Machine-learning estimates, not calculations

HfZrO4 (Pc), nearest-neighbor pair of Ti on the Zr site and substitutional Mg on the Zr sublattice, an ordered alloy by ML-estimated HSE06 -> binding energy associated with Mg_Zr(-2) + Ti_Zr(-1) → Mg_Zr–Ti_Zr(-3) -0.22 eV
diamond-cubic Ge, Te on the Ge sublattice as a nearest neighbour of a single Li interstitial by ML-predicted HSE06 -> binding energy (Fermi level at mid-gap) -0.56 eV